Estimates from a network trained on simulations for real and hypothetical materials.

LiYP4O12 in C2/c; ML-DFT-r2SCAN; static εr: 6.01
YPd2Pt3 in P6/mmm, No. 191, (21-30) slab; ML-DFT-r2SCAN; surface energy: 1.70 J m-2